Machine-learning estimates, not calculations

SrMg2As2(0001) on a Li2CN2(100) substrate
functional: ML-r2SCAN+rVV10
work of separation: 0.7 J/m²